crystal	functional	remark	dielectric constant κ (static)
amorphous Al66B17La17 oxide	ML-r2SCAN	a learned potential made the glass	11
amorphous (HfO₂)₀.₈₇(Ta₂O₅)₀.₁₃	ML-r2SCAN	a learned potential made the glass	19
amorphous (SiO₂)₀.₆₈₁(TiO₂)₀.₂₃₈(La₂O₃)₀.₀₈₁	ML-r2SCAN	a learned potential made the glass	9
amorphous Sn32Ge17Si46S5	ML-r2SCAN	a learned potential made the glass	21
amorphous As20Ga80	ML-r2SCAN	a learned potential made the glass	19
amorphous P51Si27La22 oxide	ML-r2SCAN	a learned potential made the glass	7.4
amorphous In₅Si₇₈As₈Te₉ (at.%)	ML-r2SCAN	a learned potential made the glass	16
amorphous As5S59Se36	ML-r2SCAN	a learned potential made the glass	5.9
amorphous Si32Ge24Se37Hf7	ML-r2SCAN	a learned potential made the glass	14
amorphous (TiO₂)₀.₈₇₈(Al₂O₃)₀.₀₅₈(ZrO₂)₀.₀₆₃	ML-r2SCAN	a learned potential made the glass	28
amorphous (Ga₂O₃)₀.₅₃(Al₂O₃)₀.₃₇(B₂O₃)₀.₀₆(In₂O₃)₀.₀₄	ML-r2SCAN	a learned potential made the glass	10
amorphous (TeO₂)₀.₇₇₃(SiO₂)₀.₁₉₆(Bi₂O₃)₀.₀₃₁	ML-r2SCAN	a learned potential made the glass	18
amorphous Hf57Al17Si15Zr11 oxide	ML-r2SCAN	a learned potential made the glass	15
amorphous Si40Al33Y27 oxide	ML-r2SCAN	a learned potential made the glass	9
amorphous (SnO₂)₀.₅₈₅(SiO₂)₀.₂₃₆(HfO₂)₀.₁₅₄(In₂O₃)₀.₀₂₆	ML-r2SCAN	a learned potential made the glass	12
amorphous (In₂O₃)₀.₆₅₃(ZnO)₀.₂₀₃(SiO₂)₀.₁₀₂(Ga₂O₃)₀.₀₄₂	ML-r2SCAN	a learned potential made the glass	15